# Values estimated by a neural network

When amorphous Cu60Hf40 oxide is calculated with ML-r²SCAN+rVV10 (remark: a learned potential made the glass), the formation energy per atom (E_form) is -2.47 eV atom⁻¹.

We ran ML-r²SCAN on HfTi2VN4 in P2/c, no. 13 and found that its bulk modulus B_0 is 266 GPa.

When CdGa4As4S in R3m, no. 160 is calculated with ML-r²SCAN (remark: without LO-TO splitting), the highest-frequency Γ mode without LO–TO splitting is 332 cm^-1.

We ran ML-r²SCAN with HSE06 band edges on interstitial O in Pb3TiO8 in P-1 (remark: further charges may be stable) and found that its (+/0) charge transition level above the VBM is 1.26 eV.

When the (21-31) surface of Gd3Sc2NbB12 in R-3m is calculated with ML-r²SCAN, the surface energy σ is 2.29 J/m².

When the interface of La0.5Bi0.5Al0.5Sc0.5O3 with KNbO3, coherently strained to (001)-oriented AgSbO3 is calculated with an ML model of a dielectric-dependent hybrid+SOC (remark: this method failed a lab check), the conduction band discontinuity ΔE_c (positive if higher in KNbO3) is -1.74 eV.

We ran ML-HSE06+SOC on the interface of In0.125Ga0.875As0.125Sb0.875 with Hg0.125Mg0.875Se, coherently strained to (001)-oriented GaSb (remark: this method failed a lab check) and found that its valence band discontinuity ΔE_v (positive if higher in In0.125Ga0.875As0.125Sb0.875) is 1.91 eV.

When AuMn5Ga4 in P4/mmm, no. 123 is calculated with ML-r²SCAN, the unscreened plasma frequency is 3.93 eV.